# A fitted model's guesses (not calculations)

Sr2MgTe4Al3 [P-4m2] by ML-r²SCAN -> incompressibility 38.9 GPa
ZnRhBa2 [R3m] by ML-r2SCAN, quasi-harmonic to first order -> r²SCAN orientation-averaged coefficient of linear thermal expansion at room temperature 16.8 ppm/K